NaTa0.25Sb0.75O3/Ba0.5Ca0.5TiO3 on PbZrO3(001); an ML model of a dielectric-dependent hybrid + SOC (remark: this method failed a lab check); hole barrier from the first layer into the second -0.5 eV
interface of SrHf0.5Sn0.5O3 with PbZrO3, pseudomorphic on PbZrO3(001); an ML model of a dielectric-dependent hybrid + SOC (remark: this method failed a lab check); hole barrier from the first layer into the second -1.4 eV
LaScO3/CaSnO3 on CaHfO3(001); an ML model of a dielectric-dependent hybrid + SOC (remark: this method failed a lab check); hole barrier from the first layer into the second 0.8 eV
interface of CaSn0.75Ti0.25O3 with LaScO3, pseudomorphic on LaGa0.75Sc0.25O3(001); an ML model of a dielectric-dependent hybrid + SOC (remark: this method failed a lab check); hole barrier from the first layer into the second -0.6 eV
interface of SrSnO3 with La0.5Bi0.5LuO3, pseudomorphic on LSAT(001); an ML model of a dielectric-dependent hybrid + SOC (remark: this method failed a lab check); hole barrier from the first layer into the second -1.9 eV
NaNbO3/SrTiO3 on AgTa0.75Nb0.25O3(001); an ML model of a dielectric-dependent hybrid + SOC (remark: this method failed a lab check); hole barrier from the first layer into the second -0.3 eV
interface of SrTiO3 with BiGaO3, pseudomorphic on SrHfO3(001); an ML model of a dielectric-dependent hybrid + SOC (remark: this method failed a lab check); hole barrier from the first layer into the second -0.4 eV
interface of BaHf0.25Ti0.75O3 with YLuO3, pseudomorphic on BaZrO3(001); an ML model of a dielectric-dependent hybrid + SOC (remark: this method failed a lab check); hole barrier from the first layer into the second 0.0 eV